Estimates, from a fitted model

# ML-estimated enthalpy of formation [eV per atom]; ML-estimated highest zone-center phonon frequency [meV]; ML-estimated melting point [K]
MoN2: -0.25 119 1893
N3Na5O13Se: -1.1 171 666
Ir2MgO11S2: -1.5 150 1156
Ag3SBr0.42F0.58: -0.39 42.0 914
Al2Ga2O8Ti: -2.9 105 1845
Ca7O24PbTa6: -3.2 109 1945
Cs2Mg2C6S6N6O3: -0.51 287 565
Sb3Sr: -0.55 20.5 1024